Formula  Functional  Rigid work of separation [J/m^2]
1L BiOBr contacted by TiC(100)  ML-r2SCAN+rVV10  0.33
1L ZrS3 contacted by Al(100)  ML-r2SCAN+rVV10  0.70
1L WS2 contacted by Td-MoTe2  ML-r2SCAN+rVV10  0.26
1L PtSe2 contacted by RhTe2  ML-r2SCAN+rVV10  0.38
1L ZrSe3 contacted by Pt3Sn(111)  ML-r2SCAN+rVV10  1.42
1L GaTe contacted by Co(10-10)  ML-r2SCAN+rVV10  1.02
monolayer arsenene on Ag(111)  ML-r2SCAN+rVV10  0.83
1L BiOBr contacted by RuO2(110)  ML-r2SCAN+rVV10  0.40